Estimates, from a fitted model

# ML-estimated energy gap [eV]; ML-estimated Debye temperature [K]; ML-estimated thermal conductivity κ [W/(cm K)]; ML-estimated melting point [K]; ML-estimated bulk modulus B [GPa]
Sr₃C₂N₄ is 3.85, 300, 0.0409, 1500, 62
GaN0.9999C0.0001 is 3.37, 640, 1.81, 2500, 210
NdNb3O9 is 3.49, 470, 0.0159, 1900, 140
Al₁.₇Ga₀.₃S₃ is 3.69, 400, 0.0204, 1400, 63
Zr₂Cr₂O₇ is 2.95, 640, 0.0442, 2500, 200
tetragonal La₄GaSbS₉ [P4₁2₁2, #92] is 2.20, 270, 0.0085, 1500, 57
Rb2Ga2S5 is 3.04, 210, 0.0127, 990, 23
LiLaSi₀.₂Ge₀.₈S₄ is 3.29, 290, 0.0139, 1300, 46